Output of a DFT surrogate (not simulated directly):

SbTaO4 in Pnna, F-for-O substitution (F(O))
functional: an ML model of the study of a defect (r2SCAN, against HSE06's band edges)
remark: further charges may be stable
mid-gap defect formation energy in the most favourable chemical-potential limit: -0.20 eV